Values estimated by a neural network for known or invented materials

Task: estimate the ML-r2SCAN result for amorphous Sc2O3-doped B2O3 (6 mol% Sc2O3) (remark: a learned potential made the glass).
Answer: zero-frequency dielectric constant 4.1